Bi8SeO13 in Pmm2
functional: ML-DFT (r2SCAN)
compression modulus: 44.4 GPa

Ti-Cu-Zn compound Ti4Cu9Zn3 in No. 221
functional: ML-DFT (r2SCAN)
compression modulus: 145 GPa

calcium copper sulfide CaCu5S6 in No. 131
functional: ML-r2SCAN+U
compression modulus: 77 GPa

YMnRhGe2 in I-4m2
functional: ML-DFT (r2SCAN)
compression modulus: 119 GPa

copper nickel carbide CuNi5C4 in No. 123
functional: ML-DFT (r2SCAN)
compression modulus: 238 GPa

Sc-Hf-Ni compound Sc4HfNi5 in No. 123
functional: ML-DFT (r2SCAN)
compression modulus: 124 GPa

yttrium bismuth chromium oxide Y16Bi15CrO48 in No. 1
functional: ML-DFT (r2SCAN)
compression modulus: 72 GPa

LiZr2S3 in P63/mmc
functional: ML-r2SCAN+rVV10
compression modulus: 88 GPa